{"formula": "HfNiAl3", "sg": "Pnma", "case": "(101) surface", "xc": "ML-BEEF-vdW, on RPBE's structures", "adsorption energy of CH3 by BEEF-vdW [eV]": 0.07}
{"formula": "Hf2TiAs2", "sg": "R-3m", "case": "(01-15) surface", "xc": "ML-DFT-r2SCAN", "adsorption energy of H by r2SCAN [eV]": -1.34}